# Neural-network predictions for known or invented materials (not calculations)

[ML-hybrid DFT (HSE06)] Pt3RaS7SnTl2 in No. 164: predicted band gap = 1.5 eV
[ML-DFT (r2SCAN)] crystalline BeN/a-HfO2 interface (remark: a learned potential made the glass; this method failed a lab check): effective work function = 4.0 eV
[ML-DFT (r2SCAN)] C2CaO6Zn in No. 20: energy of formation = -2.0 eV/atom
[ML-r2SCAN+D3] SiAsSbTe glass (atomic ratio Si:As:Sb:Te = 4:22:10:64) (remark: a learned potential made the glass): formation energy = 0.1 eV/atom
[ML-r2SCAN with HSE06 band edges] gallium(III) selenide in No. 9, As_Se defect, in the growth that favours it most (remark: further charges may be stable): formation energy with Fermi level in mid gap = 0.6 eV
[ML-HSE06 + spin-orbit coupling] InP/In0.8125Ga0.1875As0.75P0.25 heterojunction, strained to In0.375Al0.625As (001) (remark: this method failed a lab check): electron barrier from the first layer into the second = -0.3 eV
[ML-hybrid DFT (HSE06)] La2O4Ra in No. 227, (311) facet, from the bulk band edges: ionization energy = 4.4 eV
[ML-DFT (r2SCAN)] BeCa3O4 in No. 121, at 300 K: isotopically pure lattice thermal conductivity = 11 W/(m K)
[ML-DFT (r2SCAN)] GaNiSc2 in No. 123, (101) facet: surface energy = 1.5 J/m2
[ML-DFT (r2SCAN)] As6BaSr8 in No. 148, (12-32) facet, from the bulk band edges: ionization energy = 3.2 eV
[ML-DFT (r2SCAN)] face-centered cubic platinum, Ti at infinite dilution: heat of solution from its element = -4.1 eV
[ML-r2SCAN+rVV10] Se4SiTe in No. 63, (001) facet: surface energy = 0.2 J/m2
[ML-r2SCAN+rVV10 with HSE06 band edges] TiN(100) [Fm-3m]/Nd2S3(100) [Pnma] (remark: this method failed a lab check; 4f levels left out): electron barrier = -0.4 eV
[ML-DFT (r2SCAN)] silver containing dissolved manganese at 550 kelvin: free energy of segregation to grain boundaries = 0.0 eV
[ML-HSE06 + spin-orbit coupling] Al0.125In0.875P/Ga0.125Al0.875Sb heterojunction, strained to GaSb (001) (remark: this method failed a lab check): hole barrier from the first layer into the second = -0.5 eV
[ML-r2SCAN+rVV10] Zn2SiP2Te in I-4m2: bulk modulus = 76 GPa